These calculated values have been blurred a little, so none is exact.

As for a tetragonal Ga2AsP(100) [zincblende (110)]/cubic antiperovskite Ca3PN(110) junction, the hole barrier from Ga2AsP into Ca3PN with approximate r2SCAN+rVV10 with HSE06 band edges comes out at -1.62 eV.
For the junction between BaTiO3 and KTaxNb1−xO3 (x = 0.5), strained to SrTiO3 (001), the hole barrier from BaTiO3 into KTa0.5Nb0.5O3 at the approximate dielectric-dependent hybrid + SOC level of theory is about 0.44 eV.
Checked the approximate r2SCAN meta-GGA change in band lineup (Si minus Si0.75Ge0.25) for Sn in place of Ge or Si at the interface of Si on Si0.75Ge0.25(001) (0.41×10¹⁴ per cm²) (remark: the alloy is an ordered stand-in) and got about -0.01 eV.
Note on an a-Zr0.8Ba0.2O1.1N0.47/GaN stack (remark: a learned potential made the glass): valence band offset (barrier for holes) with approximate r2SCAN with hybrid band edges is about -1.19 eV.
The approximate r2SCAN with HSE06 band edges number for the Schottky barrier height for holes of N-terminated diamond(001) covered by ScPd2Ga (remark: this method failed its lab check) is 2.17 eV.
The approximate HSE06 hybrid DFT data give the association energy for neutral defects (energy released on pairing) for a silicon–oxygen divacancy (V_{Si}–V_{O}) in tetragonal HfSiO4 (I4_1/amd, #141) (remark: v_O–v_Si can rearrange into a lower defect; v_Si(0) can rearrange into a lower defect; v_Si can rearrange into a lower defect) as 6.3 eV.
Density functional theory with approximate r2SCAN meta-GGA puts the energy of segregation to the interface from within In0.5Ga0.5P for As replacing P at the interface between In0.5Al0.5P and the In0.5Ga0.5P(001) substrate (0.78×10¹⁴ cm⁻²) at about 0.03 eV.
Within the approximate PBE0 approximation, the metastable trap level Et − Ev (3+/2+) for the vacancy–O complex (V_{N}–O_{N}) in AlN takes the value 0.72 eV.
For bcc Cr(100) on L10 MnPt(001), the work of separation at the approximate r2SCAN+rVV10 level of theory is about 4.83 J/m^2.
Approximate r2SCAN meta-GGA puts the lowest energy found at a separation of 3.75 Å relative to the nearest-neighbor pair (charge state -1) for the F–Ca complex (F_{O}–Ca_{Zr}) in monoclinic ZrO2 at about 0.48 eV.
